crystal & space group & system & functional & remark & result \\
\hline
a-Ta–Ti–Al–O (14.7 at.% Ta, 10.6 at.% Ti, 6.7 at.% Al and 68 at.% O) & - & - & ML-r²SCAN+rVV10 & a learned potential made the glass & elastic modulus 105 GPa \\
CaSi$_2$/ZnO(10$\bar{1}$0) Schottky contact & - & - & ML-r²SCAN & - & interfacial energy per unit area (γ$_{int}$) -3.02 J/m^2 \\
LaFe on amorphous Al2O3 & - & - & ML-r²SCAN & a learned potential made the glass; this method failed a lab check & EWF 3.33 eV \\
orthorhombic SiO$_2$ (silica) & Pnma & (001) surface plane & ML-r²SCAN & - & r²SCAN ΔE$_{ads}$(F) 0.62 eV \\
Cd0.75Mg0.25Te/MgTe on CdTe(001) & - & - & ML-HSE06+SOC & this method failed a lab check & conduction-band edge of MgTe above that of Cd$_{0.75}$Mg$_{0.25}$Te 0.80 eV \\
monoclinic SrZnSc$_2$O$_5$ & C2 & - & ML-HSE & - & ε$_{inf}$ 3.91 \\
half-Heusler HoAuSn(110)/cubic BaSe(100) stack & - & - & ML-r²SCAN+rVV10 & this method failed a lab check & work per unit area to separate the interface into two free surfaces 0.87 J/m^2 \\
SnP3 on GaSb(001) & - & - & ML-r²SCAN & - & interfacial energy per unit area (γ$_{int}$) 0.51 J/m^2 \\
V$_3$Si/α-Ga$_2$O$_3$(0001) Schottky contact & - & - & ML-r²SCAN & - & interfacial energy per unit area (γ$_{int}$) -1.08 J/m^2 \\
ML HfS$_2$ supported on Mo(110) & - & - & ML-r²SCAN+rVV10 with HSE06 band edges & this method failed a lab check & n-type SBH 0.41 eV \\
C16H13N3O4Mo2 & P-1 & - & ML-r²SCAN+rVV10 & - & conduction-band effective mass 8.6 m0 \\
a-Hf–Al–O–N (31.4 at.% Hf, 3.9 at.% Al, 57 at.% O and 7.8 at.% N) & - & - & ML-r²SCAN with HSE06's shift & a learned potential made the glass; this method failed a lab check & estimated Tauc band gap 4.32 eV \\
monoclinic Cr$_2$ZrSe$_4$ & C2/m & - & ML-r²SCAN+rVV10 & - & elastic shear modulus 38.9 GPa \\
Lu$_5$Si$_3$/Si(111) Schottky contact, with interfacial H & - & - & ML-r²SCAN & - & interfacial energy per unit area (γ$_{int}$) 0.58 J/m^2 \\
AlAsSb (Sb fraction 0.0625)–In$_{0.4375}$Al$_{0.125}$Ga$_{0.4375}$As heterointerface, pseudomorphic on InP(001) & - & - & ML-HSE06+SOC & this method failed a lab check & conduction-band edge of In$_{0.4375}$Al$_{0.125}$Ga$_{0.4375}$As above that of AlAs$_{0.9375}$Sb$_{0.0625}$ -0.46 eV \\
ML Sb$_2$Te$_3$ supported on ZrSiSe & - & - & ML-r²SCAN+rVV10 with HSE06 band edges & this method failed a lab check & n-type SBH 0.33 eV \\
amorphous Fe78Y10B6Si6 & - & - & ML-r²SCAN & a learned potential made the glass & energy of formation 0.04 eV atom⁻¹ \\
cubic TcO$_3$ (technetium trioxide) & Pm$\bar{3}$m & - & ML-r²SCAN+rVV10 & - & enthalpy of formation -1.44 eV atom⁻¹ \\
AlGaN (Al fraction 0.4375)–InAlN (In fraction 0.1875) heterointerface, pseudomorphic on Al$_{0.1875}$Ga$_{0.8125}$N(10$\bar{1}$0) & - & - & ML-HSE06+SOC & this method failed a lab check & conduction-band edge of In$_{0.1875}$Al$_{0.8125}$N above that of Al$_{0.4375}$Ga$_{0.5625}$N -0.23 eV \\
Ir(001) on MoO2(100) (tugarinovite structure) & - & - & ML-r²SCAN+rVV10 & this method failed a lab check & reversible work per unit area to separate the interface into two free surfaces 2.44 J/m^2 \\
orthorhombic CdGaSbTe & Pmn2$_1$ & - & ML-HSE & - & ε(0) 12.6 \\
trigonal Ba$_2$Ni$_3$O$_8$ & P$\bar{3}$ & - & ML-r²SCAN+U & - & hole effective mass m$_p$* 4.2 m0 \\
Os(0001)/LiYF$_4$(112) & - & - & ML-r²SCAN+rVV10 & this method failed a lab check & reversible work per unit area to separate the interface into two free surfaces 0.59 J/m^2 \\
tetragonal Ti$_{12}$CuSi$_2$Ni$_3$ & I$\bar{4}$m2 & - & ML-r²SCAN & - & plasma energy 1.63 eV \\
Y4Au7 & P2/m & - & ML-r²SCAN+rVV10 & - & estimated band gap 0.00 eV \\
WCu$_2$Te$_4$ bilayer & - & - & ML-r²SCAN+rVV10 & this method failed a lab check & energy per unit area required to separate the layers 0.338 J/m^2 \\
hexagonal AlTe (aluminum monotelluride) & P$\bar{6}$2c & (0001) surface plane & ML-r²SCAN+rVV10 & - & ionization energy 5.25 eV \\
tetragonal AlBN$_2$ & I$\bar{4}$2d & - & ML-r²SCAN & - & ε(0) 9.2 \\
BaSnO$_3$–Ba$_{0.5}$Pb$_{0.5}$Sn$_{0.25}$Ti$_{0.75}$O$_3$ heterointerface, pseudomorphic on Ba$_{0.5}$Ca$_{0.5}$HfO$_3$(001) & - & - & an ML model of a dielectric-dependent hybrid+SOC & this method failed a lab check & conduction-band edge of Ba$_{0.5}$Pb$_{0.5}$Sn$_{0.25}$Ti$_{0.75}$O$_3$ above that of BaSnO$_3$ 0.56 eV \\
TaV$_2$/InAlAs$_2$(110) Schottky contact & - & - & ML-r²SCAN & - & interfacial energy per unit area (γ$_{int}$) 0.44 J/m^2 \\
tetragonal K$_3$IrO$_4$ & I4/mmm & - & ML-r²SCAN & - & isotropic average of the lattice thermal conductivity tensor at room temperature without isotopic disorder (phonon Boltzmann equation, r2SCAN meta-GGA) 2.77 W m⁻¹ K⁻¹ \\
monoclinic La$_4$P$_2$O$_9$ & Pc & - & ML-r²SCANh & without LO-TO splitting & highest optical phonon frequency at Γ 958 cm⁻¹ \\